Values estimated by a neural network (not simulated directly)

cubic ZnSe in F-43m, copper atom occupying a zinc lattice site by ML-DFT-HSE06 (remark: further charges may be stable) => (0/-) thermodynamic transition level above the valence band edge 0.87 eV
orthorhombic KCeAuS3 in Cmcm, fluorine atom occupying a sulfur lattice site by ML-r2SCAN+rVV10 with HSE06 band edges (remark: further charges may be stable) => (0/-) thermodynamic transition level above the valence band edge 1.67 eV
tetragonal NbO(PO4) in P4/n, vacant phosphorus site by ML-r2SCAN with HSE06 band edges (remark: further charges may be stable) => (0/-) thermodynamic transition level above the valence band edge 2.29 eV
Sr4TaCoBiO11 in C222, interstitial Co by ML-r2SCAN with HSE06 band edges (remark: further charges may be stable) => (0/-) thermodynamic transition level above the valence band edge 1.87 eV
tetragonal Sr3Ga2O6 in I4/mmm, nitrogen atom occupying an oxygen lattice site by ML-DFT-HSE06 (remark: further charges may be stable) => (0/-) thermodynamic transition level above the valence band edge 2.09 eV
tetragonal MgBeSn2P4 in I-4, carbon atom occupying a phosphorus lattice site by ML-DD-RSH-CAM (remark: further charges may be stable) => (0/-) thermodynamic transition level above the valence band edge 0.16 eV
monoclinic YSeF in P2_1/m, vanadium atom occupying an yttrium lattice site by ML-DFT-HSE06 (remark: further charges may be stable) => (0/-) thermodynamic transition level above the valence band edge 1.31 eV
rhombohedral KTlO2 in R-3m, antimony atom occupying a thallium lattice site by ML-r2SCAN with HSE06 band edges (remark: further charges may be stable) => (0/-) thermodynamic transition level above the valence band edge 2.41 eV
orthorhombic KPtO2 in Cmcm, vacant oxygen site by ML-DFT-HSE06 (remark: further charges may be stable) => (0/-) thermodynamic transition level above the valence band edge 1.26 eV
rhombohedral KAsF6 in R-3m, tellurium atom occupying a fluorine lattice site by ML-r2SCAN with HSE06 band edges (remark: further charges may be stable) => (0/-) thermodynamic transition level above the valence band edge 5.86 eV
rhombohedral CaAl2O(BO3)2 in R-3c, arsenic atom occupying a boron lattice site by ML-r2SCAN with HSE06 band edges (remark: further charges may be stable) => (0/-) thermodynamic transition level above the valence band edge 5.08 eV
CuMg2InS4 in I-42m, N on S's site by ML-DD-RSH-CAM (remark: further charges may be stable) => (0/-) thermodynamic transition level above the valence band edge 2.26 eV
tetragonal ordered Hg0.25Cd0.75Te in I-42m, iridium atom occupying a mercury lattice site by ML-DFT-HSE06 (remark: further charges may be stable) => (0/-) thermodynamic transition level above the valence band edge 1.07 eV
tetragonal Ga2Sn(BO3)2F2 in I4_1/amd, bromine atom occupying an oxygen lattice site by ML-r2SCAN with HSE06 band edges (remark: further charges may be stable) => (0/-) thermodynamic transition level above the valence band edge 3.38 eV
monoclinic CsVS2 in C2/c, nitrogen atom occupying a sulfur lattice site by ML-r2SCAN with HSE06 band edges (remark: further charges may be stable) => (0/-) thermodynamic transition level above the valence band edge 1.15 eV
tetragonal SnF4 in I4/mmm, iridium atom occupying a tin lattice site by ML-DD-RSH-CAM (remark: further charges may be stable) => (0/-) thermodynamic transition level above the valence band edge 6.69 eV
GeS2 in I-42d, N on S's site by ML-r2SCAN with HSE06 band edges (remark: further charges may be stable) => (0/-) thermodynamic transition level above the valence band edge 1.19 eV
tetragonal K3MoO5 in I4/m, vacant potassium site by ML-DFT-HSE06 (remark: further charges may be stable) => (0/-) thermodynamic transition level above the valence band edge 1.13 eV
RuPSe in P21/c, Cl on Se's site by ML-r2SCAN with HSE06 band edges (remark: further charges may be stable) => (0/-) thermodynamic transition level above the valence band edge 0.63 eV
tetragonal Sr4As2O in I4/mmm, germanium atom occupying an arsenic lattice site by ML-r2SCAN+rVV10 with HSE06 band edges (remark: further charges may be stable) => (0/-) thermodynamic transition level above the valence band edge 0.77 eV
rhombohedral Ba2O(CN2) in R-3m, vacant nitrogen site by ML-DD-RSH-CAM (remark: further charges may be stable) => (0/-) thermodynamic transition level above the valence band edge 5.26 eV
GaAlO3 in Pna21, Mg on Al's site by ML-DFT-HSE06 (remark: further charges may be stable) => (0/-) thermodynamic transition level above the valence band edge 1.12 eV
monoclinic LaTaO4 in C2/c, vacant tantalum site by ML-DFT-HSE06 (remark: further charges may be stable) => (0/-) thermodynamic transition level above the valence band edge 2.04 eV
orthorhombic Zn3Zr2TiN6 in Pna2_1, titanium-on-nitrogen antisite defect by ML-r2SCAN with HSE06 band edges (remark: further charges may be stable) => (0/-) thermodynamic transition level above the valence band edge 2.63 eV